# Predictions of a model fitted to DFT for possibly hypothetical materials (not calculations)

ML-r2SCAN+rVV10 with HSE06 band edges run on C2/m As2Te3(201) on P-4m2 InGaP2(112) [zincblende (110)] finished: valence band offset (As2Te3 relative to InGaP2) = 0.1 eV
ML-r2SCAN+rVV10 with HSE06 band edges run on SrCN2(01-12)/Cs2S(100) finished: valence band offset (SrCN2 relative to Cs2S) = -1.3 eV
ML-r2SCAN+rVV10 with HSE06 band edges run on KBr(100)/tetragonal BaTiO3(100) finished: valence band offset (KBr relative to BaTiO3) = 0.6 eV
ML-r2SCAN+rVV10 with HSE06 band edges run on Bi2Te2S(0001)/NaH(100) finished: valence band offset (Bi2Te2S relative to NaH) = -0.1 eV
ML-r2SCAN+rVV10 with HSE06 band edges run on LiF(100)/BP(111)B finished: valence band offset (LiF relative to BP) = -4.1 eV
ML-r2SCAN+rVV10 with HSE06 band edges run on P4/nmm BiOF(001) on R-3m Bi2Te2Se(0001) finished: valence band offset (BiOF relative to Bi2Te2Se) = -2.2 eV
ML-r2SCAN+rVV10 with HSE06 band edges run on HgCdTe2(100) [zincblende (110)]/InGaAs2(100) [zincblende (110)], fit 4 finished: valence band offset (HgCdTe2 relative to InGaAs2) = -0.2 eV
ML-r2SCAN+rVV10 with HSE06 band edges run on NbRuSb(100)/AgAlO2(10-10) finished: valence band offset (NbRuSb relative to AgAlO2) = 1.8 eV